Task: estimate the ML-r2SCAN+rVV10 with HSE06 band edges result for the NiSi2(110)/1L PtTe2 junction (remark: this method failed a lab check).
Answer: electron barrier height 0.80 eV

Q: What does ML-r2SCAN+rVV10 with HSE06 band edges give for monolayer PtSe2 on Ag(110) (remark: this method failed a lab check)?
A: The electron barrier height is 0.70 eV.

Task: estimate the ML-r2SCAN+rVV10 with HSE06 band edges result for the RuO2(110)/1L WSe2 junction (remark: this method failed a lab check).
Answer: electron barrier height 1.63 eV

Q: What does ML-r2SCAN+rVV10 with HSE06 band edges give for the Tl(0001)/1L arsenene junction (remark: this method failed a lab check)?
A: The electron barrier height is 0.49 eV.

Task: estimate the ML-r2SCAN+rVV10 with HSE06 band edges result for the Ir(100)/1L InSe junction (remark: this method failed a lab check).
Answer: electron barrier height 0.75 eV

Task: estimate the ML-r2SCAN+rVV10 with HSE06 band edges result for the NbN(100)/1L MoSe2 junction (remark: this method failed a lab check).
Answer: electron barrier height 0.33 eV

Q: What does ML-r2SCAN+rVV10 with HSE06 band edges give for the Co(10-10)/1L TiS3 junction (remark: this method failed a lab check)?
A: The electron barrier height is 0.14 eV.

Task: estimate the ML-r2SCAN+rVV10 with HSE06 band edges result for monolayer WSi2N4 on TiSe2 (remark: this method failed a lab check).
Answer: electron barrier height 2.32 eV

Q: What does ML-r2SCAN+rVV10 with HSE06 band edges give for the Mg(10-10)/1L α-In2Se3 (tetrahedral In down) junction (remark: this method failed a lab check)?
A: The electron barrier height is 0.01 eV.

Q: What does ML-r2SCAN+rVV10 with HSE06 band edges give for the Pb(100)/1L SnSe junction (remark: this method failed a lab check)?
A: The electron barrier height is 0.65 eV.

Task: estimate the ML-r2SCAN+rVV10 with HSE06 band edges result for monolayer PdSe2 on Cd(0001) (remark: this method failed a lab check).
Answer: electron barrier height 0.60 eV

Q: What does ML-r2SCAN+rVV10 with HSE06 band edges give for the Cr(110)/1L PtSe2 junction (remark: this method failed a lab check)?
A: The electron barrier height is 1.24 eV.

Q: What does ML-r2SCAN+rVV10 with HSE06 band edges give for the Cd(0001)/1L MoSi2N4 junction (remark: this method failed a lab check)?
A: The electron barrier height is 0.08 eV.

Task: estimate the ML-r2SCAN+rVV10 with HSE06 band edges result for the ZrTe2/1L MoTe2 junction (remark: this method failed a lab check).
Answer: electron barrier height 1.17 eV

Q: What does ML-r2SCAN+rVV10 with HSE06 band edges give for the Ta(111)/1L WSSe (S side down) junction (remark: this method failed a lab check)?
A: The electron barrier height is 0.69 eV.

Task: estimate the ML-r2SCAN+rVV10 with HSE06 band edges result for the V(110)/1L SnS junction (remark: this method failed a lab check).
Answer: electron barrier height 0.94 eV

Task: estimate the ML-r2SCAN+rVV10 with HSE06 band edges result for monolayer Sb2Te3 on Cr(110) (remark: this method failed a lab check).
Answer: electron barrier height -0.23 eV

Q: What does ML-r2SCAN+rVV10 with HSE06 band edges give for monolayer α-In2Se3 (octahedral In down) on Bi(01-12) (remark: this method failed a lab check)?
A: The electron barrier height is -0.43 eV.

Q: What does ML-r2SCAN+rVV10 with HSE06 band edges give for the Cd(10-10)/1L HfSe2 junction (remark: this method failed a lab check)?
A: The electron barrier height is 0.20 eV.

Task: estimate the ML-r2SCAN+rVV10 with HSE06 band edges result for the Ru(10-11)/1L Sb2Te3 junction (remark: this method failed a lab check).
Answer: electron barrier height -0.17 eV

Task: estimate the ML-r2SCAN+rVV10 with HSE06 band edges result for monolayer PtTe2 on Sn(101) (remark: this method failed a lab check).
Answer: electron barrier height 0.70 eV

Q: What does ML-r2SCAN+rVV10 with HSE06 band edges give for the Rh(100)/1L SnO junction (remark: this method failed a lab check)?
A: The electron barrier height is 2.08 eV.

Task: estimate the ML-r2SCAN+rVV10 with HSE06 band edges result for the TaC(100)/1L TiS3 junction (remark: this method failed a lab check).
Answer: electron barrier height 0.10 eV

Q: What does ML-r2SCAN+rVV10 with HSE06 band edges give for the Au(110)/1L HfS2 junction (remark: this method failed a lab check)?
A: The electron barrier height is 0.29 eV.

Q: What does ML-r2SCAN+rVV10 with HSE06 band edges give for the ZrN(100)/1L HfSe2 junction (remark: this method failed a lab check)?
A: The electron barrier height is 0.13 eV.

Task: estimate the ML-r2SCAN+rVV10 with HSE06 band edges result for the HfSiS/1L GeSe junction (remark: this method failed a lab check).
Answer: electron barrier height 1.40 eV

Task: estimate the ML-r2SCAN+rVV10 with HSE06 band edges result for the IrO2(110)/1L phosphorene junction (remark: this method failed a lab check).
Answer: electron barrier height 0.30 eV

Q: What does ML-r2SCAN+rVV10 with HSE06 band edges give for the As(0001)/1L BiOI junction (remark: this method failed a lab check)?
A: The electron barrier height is -0.18 eV.

Q: What does ML-r2SCAN+rVV10 with HSE06 band edges give for the Pb(100)/1L SnS2 junction (remark: this method failed a lab check)?
A: The electron barrier height is 0.18 eV.

Task: estimate the ML-r2SCAN+rVV10 with HSE06 band edges result for the Ag(110)/1L GaTe junction (remark: this method failed a lab check).
Answer: electron barrier height 0.39 eV

Task: estimate the ML-r2SCAN+rVV10 with HSE06 band edges result for the AuIn2(111)/1L WSSe (S side down) junction (remark: this method failed a lab check).
Answer: electron barrier height 0.42 eV

Task: estimate the ML-r2SCAN+rVV10 with HSE06 band edges result for the Cd(0001)/1L SnS2 junction (remark: this method failed a lab check).
Answer: electron barrier height 0.12 eV